| formula | method | remark | work of separation W_sep [J m-2] |
|---|---|---|---|
| Pd(111) in contact with LaOCl(001) | ML-r2SCAN+rVV10 | this method failed a lab check | 0.70 |
| Cr(110) in contact with La2SiO5(−101) | ML-r2SCAN+rVV10 | this method failed a lab check | 1.46 |